Surrogate-model predictions

At the estimated HSE06 level, an extra, interstitial H atom beside a Co interstitial in diamond-cubic Ge (space group Fd-3m) shows a complex binding energy, Co_i(+1) + H_i(-1) → Co_i–H_i(0) of 0.98 eV.
At the ML-estimated HSE06 level, an interstitial Cl atom directly beside interstitial Li in silicon shows a binding energy associated with Cl_i(+1) + Li_i(+1) → Cl_i–Li_i(+2) of -0.04 eV.
According to ML-HSE06, P on Si's site next to vanadium (V, which isn't a vacancy) on Ge's site in zinc-blende SiGe (space group F-43m) (an ordered alloy) has an E_bind (P_{Si}^{+1} + vanadium_{Ge}^{-1} → (P_{Si}–vanadium_{Ge})^{0}, positive if bound) of 0.8 eV.
According to ML-predicted HSE06, the first-neighbour pair formed by Zr substituting for Hf and Na at a site normally held by Hf in monoclinic HfO2 (space group P21/c) has a binding energy of the pair in charge state -1 of 0.03 eV.
According to ML-HSE06, a nearest-neighbor pair of Sb substituting for C and S substituting for C in 3C-SiC has a complex binding energy, S_C(+2) + Sb_C(+1) → S_C–Sb_C(+3) of -0.99 eV.
At the surrogate HSE06 level, a nearest-neighbor pair of interstitial nickel and a chlorine atom occupying a carbon site in diamond shows a binding energy (positive if they attract) (Cl_C(-1) + Ni_i(0) → Cl_C–Ni_i(-1)) of 3.26 eV.
According to surrogate hybrid DFT (HSE06), a complex of C substituting for N and vanadium at an interstitial site in h-boron nitride (space group No. 194) has a binding energy (positive if they attract) (Fermi level at the valence band's top) of 1.39 eV.
At the ML-predicted HSE06 level, Ca on In's site next to Mo on In's site in bixbyite In2O3 (space group Ia-3) shows a binding energy of the +2 complex of 1.37 eV.
At the ML-HSE06 level, a complex of substitutional Ag on the Ge sublattice and a C_i interstitial in quartz-type GeO2 shows a neutral-state association energy of 6.49 eV.
At the estimated HSE06 level, Mn occupying one Al site immediately neighbouring the N_i defect in wurtzite AlN shows a binding energy (Fermi level at the conduction band's bottom) of -0.81 eV.
According to ML-predicted HSE06, a single P atom replacing Al adjacent to a single As atom replacing O in θ-Al2O3 (space group C2/m) has an association energy for As_O(0) + P_Al(+2) → As_O–P_Al(+2) of 1.04 eV.
According to ML-predicted HSE06, interstitial Li immediately neighbouring Ba substituting for Hf in HfZrO4 (space group Pc) (an ordered alloy) has a fixed-charge binding energy for Ba_Hf(-2) + Li_i(+1) → Ba_Hf–Li_i(-1) of 0.55 eV.
At the ML-predicted HSE06 level, substitutional tin on the silicon sublattice beside substitutional tin on the silicon sublattice in α-quartz SiO2 shows a pair binding energy (Sn_Si(0) + Sn_Si(0) + h⁺ → Sn_Si–Sn_Si(+1)) of -0.09 eV.
According to ML-estimated HSE06, C on Ti's site next to interstitial Ti in rutile TiO2 has a reaction energy gain for C_Ti(-2) + Ti_i(+2) → C_Ti–Ti_i(0) of 2.55 eV.
At the ML-predicted HSE06 level, Be on the Mo sublattice adjacent to the Sc-on-Mo substitution in bulk 2H-MoS2 shows a binding energy of the 0 complex of 0.95 eV.
According to estimated HSE06, substitutional I on the O site adjacent to Ag occupying one Ga site in β-Ga2O3 has a binding energy (positive if they attract) (between neutral defects) of 4.05 eV.